ML-r2SCAN gives GaCuPdHf [F-43m, no. 216] a ΔE_f of -0.51 eV per atom.